Machine-learning estimates, not calculations

| Formula | Theory | Remark | Work of separation [J/m^2] |
|---|---|---|---|
| Sn (100)–LaInO3 (001) interface | ML-r2SCAN+rVV10 | this method failed a lab check: a work of adhesion's change between two substrates | 0.9 |
| tetragonal KAgO (101) on monoclinic YTaO4 (001) | ML-r2SCAN+rVV10 | - | 0.72 |
| P63/mmc Ti3AlC2(0001) on Fm-3m Ag(100) | ML-r2SCAN+rVV10 | - | 3.2 |
| P42/mnm MgH2(101) on R-3m KNdTe2(0001) | ML-r2SCAN+rVV10 | - | 0.23 |
| orthorhombic Ni2Ge (101) on orthorhombic PtSi (100) | ML-r2SCAN+rVV10 | - | 3.21 |
| hexagonal Zr5Al3C (10-10) on tetragonal AgAlSe2 (110) | ML-r2SCAN+rVV10 | this method failed a lab check: work of separation | 1.81 |
| cubic ScRh3 (100) on hexagonal MgTe (11-20) | ML-r2SCAN+rVV10 | this method failed a lab check: work of separation | 2.05 |
| Ta (110)–NiGe (210) interface | ML-r2SCAN+rVV10 | this method has passed no lab check, and failed one on pairs that react | 3.56 |
| hexagonal NbSe2 (0001) on tetragonal FeGa3 (111) | ML-r2SCAN+rVV10 | this method failed a lab check: work of separation | 1.25 |
| cubic PtSn2 (111) on tetragonal La2BiO2 (103) | ML-r2SCAN+rVV10 | - | 0.94 |
| orthorhombic Y4C5 (010) on cubic K (110) | ML-r2SCAN+rVV10 | - | 0.85 |
| cubic CoGa (110) on monoclinic TaAs2 (10-1) | ML-r2SCAN+rVV10 | - | 1.63 |
| hexagonal Ti3SiC2 (0001) on hexagonal Zr5Ge3 (0001) | ML-r2SCAN+rVV10 | - | 3.78 |
| cubic PdGa (110) on cubic ScPd3 (110) | ML-r2SCAN+rVV10 | - | 3.77 |
| tetragonal Mo2N (001) on cubic BeSe (110) | ML-r2SCAN+rVV10 | this method failed a lab check: work of separation | 1.16 |
| P-3m1 PtTe2(0001) on P63/mmc Hf2S(0001) | ML-r2SCAN+rVV10 | - | 2.28 |
| Os(0001) on NaF(001) (rock salt structure) | ML-r2SCAN+rVV10 | this method failed a lab check: a work of adhesion's change between two substrates | 0.48 |
| In (101)–MoO2 (−101) interface | ML-r2SCAN+rVV10 | this method has passed no lab check, and failed one on pairs that react | 0.75 |
| orthorhombic BaAg2 (011) on cubic KMnF3 (111) | ML-r2SCAN+rVV10 | this method failed a lab check: work of separation | 0.98 |
| cubic Au (100) on rhombohedral AlF3 (10-14) | ML-r2SCAN+rVV10 | this method failed a lab check: work of separation | 0.35 |
| hexagonal NbB2 (10-11) on cubic LaNi2 (111) | ML-r2SCAN+rVV10 | - | 2.86 |
| cubic Cu (110) on hexagonal ScB2 (0001) | ML-r2SCAN+rVV10 | - | 4.1 |
| hexagonal ZnO (0001)B on cubic C (111) | ML-r2SCAN+rVV10 | - | 3.87 |
| hexagonal NbSe2 (0001) on cubic ZrB12 (111) | ML-r2SCAN+rVV10 | - | 1.4 |
| Al (001)–Y2O3 (110) interface | ML-r2SCAN+rVV10 | this method failed a lab check: a work of adhesion's change between two substrates | 1.27 |
| Pm-3m Pd3Sn(110) on C2/m TiO(201) | ML-r2SCAN+rVV10 | - | 2.96 |
| Fm-3m ThSe(100) on I4/mmm MoSi2(101) | ML-r2SCAN+rVV10 | - | 2.43 |
| cubic SrHg (100) on cubic Na3OCl (100) | ML-r2SCAN+rVV10 | this method failed a lab check: work of separation | 0.9 |
| tetragonal MnIr (112) on cubic Mo (100) | ML-r2SCAN+rVV10 | - | 4.65 |
| cubic HfN (100) on hexagonal HfB2 (0001) | ML-r2SCAN+rVV10 | - | 3.68 |
| Cmc21 WP2(010) on Pnma TiSi(210) | ML-r2SCAN+rVV10 | - | 2.45 |
| trigonal PdTe2 (0001) on hexagonal Zr3Al3C5 (0001) | ML-r2SCAN+rVV10 | - | 1.75 |